A fitted model's guesses for known or invented materials (not calculations).

With ML-r2SCAN, we obtain for TlGaO2 (thallium gallium oxide) (space group I-42d, tetragonal) a total (electronic + ionic) dielectric constant of 23.9.

Calculations on Hf2ZrTl8F20 (space group P-3m1) with ML-r2SCAN yield a total (electronic + ionic) dielectric constant of 20.7.